Estimates, from a fitted model

Columns: ML-estimated bulk modulus [GPa]; ML-estimated energy of formation [eV/atom]; ML-estimated Young's modulus [GPa]; ML-estimated volume per atom [Å³]; ML-estimated linear thermal expansion coefficient [10⁻⁶/K]
Au2O (gold(I) oxide) | 79, -0.01, 18, 17.9, 2.4
CeRu4Ni12 | 207, -0.10, 220, 12.5, 9.9
Nb4C3 | 263, -0.69, 390, 12.3, 6.6
Li3V5O14 | 47.9, -2.40, 74, 12.0, 15.4
Cs1.94Rb0.06S | 15.4, -1.27, 17, 40, 34.3
NdTlS2 | 44.1, -1.65, 61, 27, 15.2
LaSi2C2 | 129, -0.48, 230, 14.4, 8.3
Mn0.7C0.3I0.67 | 28.2, -0.30, 39, 24, 16.7
PdCl (palladium monochloride) | 35.2, -0.47, 31, 20, 24.6
NaInSn2Te6 | 20.9, -0.40, 26, 34, 16.8
MnSn | 62, -0.09, 110, 18.7, 18.6
LiTbCr4O8 | 183, -2.68, 200, 10.4, 8.9
Sn0.9Pb0.1S | 35.3, -0.49, 49, 25, 15.7
Au6Sn5 (C2/c) | 85, -0.14, 61, 21, 16.8
TaCl6 | 10.2, -1.37, 17, 27, 33.9
Cs2Hg6Te7 (P4_2nm, tetragonal) | 24.1, -0.44, 27, 36, 20.3
Li2CeSb2 | 42.6, -0.94, 65, 25, 17.8
AgFe(MoO4)2 | 84, -1.69, 77, 13.7, 7.9
HoFeB3 | 188, -0.61, 340, 10.3, 8.2
Lu3MoZn | 75, -0.20, 110, 23, 10.6
Nb4.5Pd0.5Pt3 | 253, -0.51, 250, 16.4, 8.4
ZnGa2GeN4 (I-42m, tetragonal) | 192, -0.57, 270, 11.5, 4.5
AlBTi | 158, -0.73, 320, 12.0, 9.5
BaInSi | 42.8, -0.49, 74, 30, 13.8
Mg2Ni2WCl4O5 | 60, -1.97, 80, 15.5, 13.8
Zr3AlCN | 168, -1.19, 270, 15.2, 7.4
SrMg(CO3)2 (R-3, rhombohedral) | 84, -2.43, 100, 11.3, 15.2
Ni2Mo3C0.14N0.86 | 341, -0.23, 370, 12.1, 8.0
Zr0.1Ti0.9Se1.97 | 38.9, -1.24, 56, 22, 16.5
Sr2Ni2O5 (Pbam) | 121, -2.03, 140, 12.2, 12.2
Er2AlAs4 | 82, -1.02, 100, 21, 11.9
Zn0.52Fe0.48O | 151, -1.63, 140, 10.8, 10.0